Estimates from a network trained on simulations for materials that may not exist

| formula | symmetry | system | theory | remark | result |
|---|---|---|---|---|---|
| Zn | Fm-3m | dilute Si solute | ML-r2SCAN | - | ΔH_sol (elemental solute reference) 0.87 eV |
| C9H11ClN2O | P-1 | - | ML-r2SCAN+rVV10 | - | effective mass of a hole (m*h) 7.8 m0 |
| PtSiO3 | I4_1/a | - | ML-r2SCANh | - | total (electronic + ionic) dielectric constant 5.47 |
| LiBaN | P4/nmm | - | ML-G0W0 with spin-orbit coupling | - | estimated E_gap 1.11 eV |
| glassy HfO2–B2O3–SiO2 (69.6 mol% HfO2, 24.2 mol% B2O3, 6.2 mol% SiO2) | - | - | ML-r2SCAN with HSE06's shift | a learned potential made the glass; this method failed a lab check | estimated E_Tauc 5.85 eV |
| Ca24Hg7ZnO32 | Fmmm | - | ML-r2SCAN | - | bulk elastic modulus 108 GPa |
| glassy SiO2–SnO2 (71 mol% SiO2, 29 mol% SnO2) | - | - | ML-r2SCAN+rVV10 | a learned potential made the glass | gravimetric density 3.29 g cm⁻³ |
| PrCd(111)/AlP(110) | - | - | ML-r2SCAN+rVV10 with HSE06 band edges | this method failed a lab check; 4f levels left out | electron barrier height 0.56 eV |
| amorphous Se32H59N9 at 1.806 g/cm³ | - | - | ML-r2SCAN+rVV10 | a learned potential made the glass | modulus of elasticity in tension 28.9 GPa |
| film of Pd4Se(100) on CuGaS2(101) | - | - | ML-r2SCAN+rVV10 | this method failed a lab check | interfacial work of separation 1.85 J m-2 |
| glassy Si7As24Se14S55 (at.%) | - | - | ML-r2SCAN+D3 | a learned potential made the glass | per-atom formation energy -0.14 eV per atom |
| bilayer GeGa2 | - | - | ML-r2SCAN+rVV10 | this method failed a lab check | work of adhesion 0.366 J m-2 |
| FeSi2 (010) surface | Pmmn | - | ML-r2SCAN | - | E_vac − EF 4.87 eV |
| amorphous Hf44La30Ni26 oxide | - | - | ML-r2SCAN with HSE06's shift | a learned potential made the glass; this method failed a lab check | estimated E_Tauc 4.74 eV |
| Rh(111) bonded to MnP-type PtSi(111) | - | - | ML-r2SCAN+rVV10 | this method failed a lab check | interfacial work of separation 3.92 J m-2 |
| BaMg2As2 | P-3m1 | Mg_i | ML-r2SCAN+rVV10 with HSE06 band edges | further charges may be stable | (+/0) donor level above the valence band 1.66 eV |
| La3CaAs2 | P-3m1 | - | ML-r2SCAN | - | E_form -1.16 eV per atom |
| CrMnP2 | Pmn2_1 | pair of P_Mn and Mn_P antisite defects, charge: 0 | ML-r2SCAN | - | formation energy of a pair of neighbouring anti-site defects 3.35 eV |
| Y11Ge10 | R-3m | - | ML-r2SCAN | - | E_form -0.92 eV per atom |
| K2Re2BrO4F7 | R-3m | - | ML-r2SCAN+rVV10 | - | electron effective mass 15.8 m0 |
| TlTaS3 | Pnma | U_Ta | ML-DD-RSH-CAM | further charges may be stable | (+/0) donor level above the valence band 0.13 eV |
| K6Zr2Cd9Te14S8 | C2/c | - | ML-r2SCAN | - | ε_elec from r2SCAN 6.62 |
| Zr2As2O9 (010) surface | Cmcm | from the bulk band edges | ML-r2SCAN | - | IP 8.43 eV |
| Sr3WTe5 | P2/m | - | ML-r2SCAN | - | estimated E_gap 0.00 eV |
| glassy HfO2–TiO2–Lu2O3–MgO (54.9 mol% HfO2, 20.9 mol% TiO2, 9.9 mol% Lu2O3, 14.3 mol% MgO) | - | - | ML-r2SCAN with HSE06's shift | a learned potential made the glass; this method failed a lab check | estimated E_Tauc 4.42 eV |
| Al0.3125Ga0.6875As0.3125P0.6875/Ge interface on a (001) Al0.4375Ga0.5625P substrate | - | - | ML-HSE06 with spin–orbit coupling | this method failed a lab check | conduction-band edge of Ge above that of Al0.3125Ga0.6875As0.3125P0.6875 -0.07 eV |
| Ba4Mg3SF12 | C2/m | - | ML-r2SCAN | - | effective mass of a hole (m*h) 4.8 m0 |
| glassy Nb8Si50C21N21 (at.%, mass density 2.743 g cm⁻³) | - | - | ML-r2SCAN+rVV10 | a learned potential made the glass | energy of formation ΔEf -0.29 eV per atom |
| glassy Ga2O3–K2O–Na2O (45 mol% Ga2O3, 35 mol% K2O, 20 mol% Na2O) | - | - | ML-r2SCAN+rVV10 | a learned potential made the glass | gravimetric density 3.75 g cm⁻³ |
| glassy Al22N5O16H57 (at.%, mass density 2.032 g cm⁻³) | - | - | ML-r2SCAN | a learned potential made the glass | static relative permittivity 6.27 |
| Ni2TiMg (110) surface | Fm-3m | - | ML-RPBE | - | adsorption energy of atomic hydrogen at the GGA-RPBE level -0.66 eV |
| NbO on GaN(000-1) | - | - | ML-r2SCAN with HSE06 band edges | this method failed a lab check | electron barrier height 0.90 eV |